# Machine-learning estimates for real and hypothetical materials (not first-principles results)

## tetragonal MnRu4S3 (I4/mmm, #139)
ML-r2SCAN meta-GGA results
estimated E_gap with SO coupling: 0.0 eV

## cubic InP (F-43m, #216), Sc_In defect
ML-HSE06 hybrid DFT results
remark: further charges may be stable
acceptor level (1-/0) below E_c: 0.0 eV